Surrogate-model predictions for materials that may not exist:

With ML-r2SCAN+rVV10, we obtain for AlCrSe3 (Cmc21) a hole mass of 1.19 m_e.